Estimates from a network trained on simulations (not calculations).

ML-r2SCAN+rVV10 run on tetragonal Mo2B (001) covered by tetragonal AgInS2 (110) (remark: this method failed a lab check) finished: interfacial work of separation = 2.86 J/m^2
ML-HSEsol run on O6TiW2 [P-3c1, no. 165] (remark: without LO-TO splitting) finished: highest Γ-point phonon frequency = 783 cm^-1